# Learned estimates of DFT results for materials that may not exist (not first-principles results)

We ran ML-r²SCAN+U on CdO4Rh2 (R-3) and found that its G is 39.1 GPa.
When amorphous 31.6In$_2$O$_3$–55.3SnO$_2$–13.2SiO$_2$ (mol%) is calculated with ML-r²SCAN+rVV10 (remark: a learned potential made the glass), the density (d) is 6.34 g/cc.
We ran ML-DFT-r2SCAN on the (010) surface of Ba2WO3F4 (Cc) (from the bulk band edges) and found that its VBM depth below vacuum is 7.53 eV.
When non-crystalline Al0.43Ge0.39Ti0.18O1.78 is calculated with an ML model of a learned potential, the mass per unit volume is 3.43 g/cc.